Approximate values from a learned model

crystal	symmetry	method	remark	result
KTa0.5Nb0.5O3/PbHfO3, (001) orientation, at the in-plane lattice constant of KTaO3	-	an ML model of a dielectric-dependent hybrid + SOC	this method failed a lab check	valence band offset ΔEv (positive if lower in PbHfO3) -0.8 eV
MgNi4S5	P3121	ML-hybrid DFT (HSE06)	-	electronic contribution to the dielectric constant 10
InAsS	Pnma	ML-hybrid DFT (HSE06)	-	predicted band gap 1.5 eV
InAlLu2O6	I-42d	ML-DFT (r2SCAN)	-	G-modulus 72 GPa